Predictions of a model fitted to DFT for known or invented materials:

We ran ML-r²SCAN with HSE06 band edges on NbB₂ in contact with Si (100), with Bi segregation (remark: this method failed a lab check) and found that its electron barrier height is 0.36 eV.

When a-B₀.₇₄Ge₀.₂₄La₀.₀₂O₁.₆₂ is calculated with ML-r²SCAN with HSE06's shift (remark: a learned potential made the glass; this method failed a lab check), the predicted E_Tauc is 6.27 eV.